Surrogate-model predictions

| Crystal | Method | Remark | Work of separation [J/m²] |
|---|---|---|---|
| P63/mmc Be(10-10) on P63/mmc Mg(10-11) | ML-predicted r2SCAN+rVV10 | - | 2.07 |
| GeO₂ (101̄0) [P3₁21] with an Au (100) [Fm3̄m] overlayer | ML-predicted r2SCAN+rVV10 | this method failed a lab check: work of separation | 1.72 |
| Pn-3m SiC2N4(100) on Fm-3m CaS(100) | ML-predicted r2SCAN+rVV10 | - | 0.79 |
| Au (111) [Fm3̄m] with a PdCu₃ (110) [Pm3̄m] overlayer | ML-predicted r2SCAN+rVV10 | - | 2.98 |
| Fd-3m YRh2(100) on P-3m1 CaMg2As2(0001) | ML-predicted r2SCAN+rVV10 | this method failed a lab check: work of separation | 2.13 |
| K₃As (0001) [P6₃/mmc] with a Li (110) [Im3̄m] overlayer | ML-predicted r2SCAN+rVV10 | this method failed a lab check: work of separation | 0.5 |
| Cu₂ZnGeTe₄ (100) [I4̄] with a PbS (100) [Fm3̄m] overlayer | ML-predicted r2SCAN+rVV10 | - | 0.25 |
| InTe (100) [Fm3̄m] with an YGe (001) [Cmcm] overlayer | ML-predicted r2SCAN+rVV10 | - | 1.06 |
| Cmcm NbB(010) on Pm-3m NbO(100) | ML-predicted r2SCAN+rVV10 | - | 4.12 |
| Fm-3m NdTe(100) on P63/mmc Ru(10-10) | ML-predicted r2SCAN+rVV10 | - | 2.85 |
| Fm-3m PbF2(111) on F-43m BeTe(111)A | ML-predicted r2SCAN+rVV10 | - | 1.22 |
| YB₁₂ (110) [Fm3̄m] with a NdPt₂ (110) [Fd3̄m] overlayer | ML-predicted r2SCAN+rVV10 | - | 4.17 |
| K₂Te (111) [Fm3̄m] with a TbZn (110) [Pm3̄m] overlayer | ML-predicted r2SCAN+rVV10 | this method failed a lab check: work of separation | 0.62 |
| Pm-3m LuMg(100) on P-4m2 Si3Ge(112) [diamond structure (110)] | ML-predicted r2SCAN+rVV10 | this method failed a lab check: work of separation | 3.01 |
| ThRh₃ (111) [Pm3̄m] with a Sr₂Nb₅O₉ (001) [P4/mmm] overlayer | ML-predicted r2SCAN+rVV10 | - | 1.86 |
| Ni (001) coating on Mo₅Si₃ (101) (W5Si3 type) | ML-predicted r2SCAN+rVV10 | this method has passed no lab check, and failed one on pairs that react | 4.46 |